formula; theory; remark; n-SBH [eV]
ScRu contact on GaAs (100); ML-r2SCAN with HSE06 band edges; this method failed a lab check; 0.40
Yb3Ge5 contact on 3C-SiC (110); ML-r2SCAN with HSE06 band edges; this method failed a lab check; 0.60
Au2Pb contact on InAlAs2 (110); ML-r2SCAN with HSE06 band edges; this method failed a lab check; 0.75
Sn4As3 contact on c-BN (110); ML-r2SCAN with HSE06 band edges; this method failed a lab check; 2.29
Ru contact on diamond (110); ML-r2SCAN with HSE06 band edges; this method failed a lab check; 4.31
YCu2 on InGaAs2(001); ML-r2SCAN with HSE06 band edges; this method failed a lab check; -0.36
CoSi2 on ZnO(10-10); ML-r2SCAN with HSE06 band edges; this method failed a lab check; -0.15
Nb3Au on In2AsP(001); ML-r2SCAN with HSE06 band edges; this method failed a lab check; -0.02
LuSi contact on AlN (0001); ML-r2SCAN with HSE06 band edges; this method failed a lab check; 2.17
ScNi2Ga contact on β-Ga2O3 (001); ML-r2SCAN with HSE06 band edges; this method failed a lab check; -0.03
PdCoO2 contact on AlGaN2 (000-1); ML-r2SCAN with HSE06 band edges; this method failed a lab check; 2.74
Ir2Si contact on CdZnTe2 (001); ML-r2SCAN with HSE06 band edges; this method failed a lab check; 0.82
SrSi on GaN(000-1); ML-r2SCAN with HSE06 band edges; this method failed a lab check; 1.29
HfW2 contact on Ga2AsP (110); ML-r2SCAN with HSE06 band edges; this method failed a lab check; 0.87
PtPb4 contact on AlGaN2 (000-1); ML-r2SCAN with HSE06 band edges; this method failed a lab check; 2.88
TiSi2 contact on c-BN (110); ML-r2SCAN with HSE06 band edges; this method failed a lab check; 2.93
La3In contact on GaN (000-1); ML-r2SCAN with HSE06 band edges; this method failed a lab check; 0.73
Ta3Au contact on AlN (0001); ML-r2SCAN with HSE06 band edges; this method failed a lab check; 2.54
TaIr contact on CdZnTe2 (001); ML-r2SCAN with HSE06 band edges; this method failed a lab check; 0.81
ScAu contact on AlGaAs2 (110); ML-r2SCAN with HSE06 band edges; this method failed a lab check; 0.73
TiCo3 on α-Ga2O3(0001); ML-r2SCAN with HSE06 band edges; this method failed a lab check; 0.27
LuSi contact on InAlAs2 (001); ML-r2SCAN with HSE06 band edges; this method failed a lab check; 0.32
MgRh contact on 6H-SiC (000-1); ML-r2SCAN with HSE06 band edges; this method failed a lab check; 1.52
NbRh on InGaP2(110); ML-r2SCAN with HSE06 band edges; this method failed a lab check; 0.80